Estimated by a model fitted to DFT

Compound & Theory & Work of separation [J m⁻²] \\
\hline
F-43m GaAs(110) on R3c BiFeO3(11-20) & surrogate r²SCAN+rVV10 & 1.4 \\
cubic NaCl(100) on a tetragonal CuPN2(101) substrate & surrogate r²SCAN+rVV10 & 0.7 \\
hexagonal MoP(10-11) on a hexagonal Tl(10-10) substrate & surrogate r²SCAN+rVV10 & 1.8 \\
orthorhombic SrSn(010) on an orthorhombic V2C(010) substrate & surrogate r²SCAN+rVV10 & 2 \\